Estimates for ideal, clean interfaces

[ML-estimated r2SCAN+rVV10] Im3̄m Fe(110)/R3̄m Ba₃As₂O₈(011̄2) stack (remark: this method failed a lab check: work of separation): work of separation = 0.77 J/m²
[ML-estimated r2SCAN+rVV10] P6₃/mmc TaS₂(0001)/R3̄c GaF₃(0001) stack (remark: this method failed a lab check: work of separation): work of separation = 0.16 J/m²
[ML-estimated r2SCAN+rVV10] Pm3̄m BaZrO₃(100)/R3̄m RbDyS₂(0001) stack: work of separation = 0.38 J/m²
[ML-estimated r2SCAN+rVV10] Fm3̄m NbN(100)/P6₃/mmc BaAgP(101̄0) stack (remark: this method failed a lab check: work of separation): work of separation = 0.85 J/m²
[ML-estimated r2SCAN+rVV10] Fm-3m TaC(100) on R-3m BaGeF6(11-20) (remark: this method failed a lab check: work of separation): work of separation = 0.69 J/m²
[ML-estimated r2SCAN+rVV10] Cmcm Fe₃Al₂Si₄(010)/Fm3̄m Na₂Te(110) stack (remark: this method failed a lab check: work of separation): work of separation = 0.99 J/m²
[ML-estimated r2SCAN+rVV10] I4/mmm Hf3Te2(001) on Im-3m W(110): work of separation = 1.45 J/m²
[ML-estimated r2SCAN+rVV10] Fm3̄m K₂SnCl₆(110)/Fm3̄m ThO₂(111) stack: work of separation = 0.33 J/m²
[ML-estimated r2SCAN+rVV10] Cmcm TaB(010) on Cmce CoGe2(110): work of separation = 4.76 J/m²
[ML-estimated r2SCAN+rVV10] P312 SrGeTeO₆(0001)/P3̄m1 MgBr₂(0001) stack: work of separation = 0.28 J/m²
[ML-estimated r2SCAN+rVV10] Pd(111) on SiO2(111) (α-cristobalite structure) (remark: this method failed a lab check: a work of adhesion's change between two substrates): work of separation = 0.78 J/m²
[ML-estimated r2SCAN+rVV10] Fm3̄m Ni(110)/R3̄m Pt₂Te₃(0001) stack: work of separation = 2.18 J/m²